Estimated by a model fitted to DFT

Within ML-estimated HSE06, the (Ta_Hf + Li_i) complex in baddeleyite-type hafnium(IV) oxide is found to have a complex binding energy (isolated defects minus complex) for Ta_Hf^{×} + Li_i^{•} → (Ta_Hf–Li_i)^{•} of 0.18 eV. The (Re_Al + Zr_Al) complex in alpha-aluminum(III) oxide was studied in ML-predicted HSE06, where its complex binding energy (isolated defects minus complex) for neutral defects equals 1.26 eV. Within ML-estimated HSE06, the (S_O + O_i) complex in c-diindium trioxide (remark: shallow levels aren't counted) is found to have a (+2/0) thermodynamic transition level above the valence band edge of 2.06 eV. The (As_Si + Nb_Si) complex in quartz (silicon(IV) oxide) (space group P3221) was studied in ML-estimated HSE06, where its complex binding energy (isolated defects minus complex) for As_Si′ + Nb_Si^{•} → (As_Si–Nb_Si)^{×} equals 2.24 eV. Within ML-HSE06, the (Li_Ge + Sn_Ge) complex in germanium-I is found to have a complex binding energy (isolated defects minus complex) for Li_Ge′′′ + Sn_Ge^{×} → (Li_Ge–Sn_Ge)′′′ of -0.06 eV. The (Cr_Si + Cu_C) complex in 4H-carborundum was studied in ML-predicted HSE06, where its complex binding energy (isolated defects minus complex) for Cr_Si^{×} + Cu_C^{•} → (Cr_Si–Cu_C)^{•} equals 1.58 eV. In on La's site next to Sc on La's site in rhombohedral LaAlO3 (space group R-3c) was studied in ML-HSE06, where its complex binding energy (isolated defects minus complex) for In_La^{×} + Sc_La^{•} → (In_La–Sc_La)^{•} equals 0.12 eV. The (K_Ga + K_i) complex in wurtzite gallium mononitride was studied in ML-HSE06, where its complex binding energy (isolated defects minus complex) for neutral defects equals 3.09 eV. The (B_Si + Ge_Si) complex in zircon-type ZrSiO4 was studied in surrogate HSE06, where its complex binding energy (isolated defects minus complex) for B_Si^{•} + Ge_Si^{•} → (B_Si–Ge_Si)^{••} equals 0.19 eV. Within ML-r2SCAN, Ni migration by the interstitial mechanism in HfSiO4 (space group I41/amd) (zircon-type, charge +1) is found to have a migration barrier of 0.43 eV. The (As_N + Fe_i) complex in wurtzite aluminium nitride was studied in ML-HSE06 (remark: shallow levels aren't counted), where its (+3/+2) thermodynamic transition level above the valence band edge equals 0.56 eV. Within ML-predicted HSE06, the (Ge_Sc + Cu_i) complex in C-type scandium sesquioxide (remark: shallow levels aren't counted) is found to have a (+3/+2) thermodynamic transition level below the conduction band edge of 3.67 eV.